Estimates, from a fitted model

# ML-estimated band gap [eV]; ML-estimated bulk modulus [gigapascals]
Cd3N2, 0.41, 112
TaK6P3O, 1.56, 22.7
Cs2.4K0.6Ta2S11As, 2.21, 18.2
H2CrO4, 2.55, 21.0
Li0.5Zn0.5Ge1.8Ga0.2N3, 3.42, 145
TaAlLi4O6, 5.13, 117
KH3S2O6, 6.60, 16.5
YbTbPHO6, 3.91, 121
Ba0.8Sr0.2HgGeSe4, 2.39, 30.8
PtSe1.94O0.06, 0.94, 51
K2SiS2Se, 3.17, 19.4
ZnIn2Se3.7Te0.3, 1.78, 37.7
CeSeF, 2.07, 86
In0.35Ga0.65CuS2, 1.99, 81
KI4O3F2H4Br, 2.16, 15.2
Rb2ZnI0.32Br3.68, 4.89, 12.2
LiNb0.09Ta0.91O3 (R3c), 4.35, 134
Ta3SCl7, 1.45, 35.8
BiCu2NaSe3, 0.81, 37.0
Mg0.33Mn0.67SiN2, 3.71, 185
La2.88Y0.12FeAlS7, 1.64, 62
Nb2CoPb3O9, 2.26, 115
InP0.06As0.94, 0.44, 59
InP0.9Sb0.1, 1.12, 66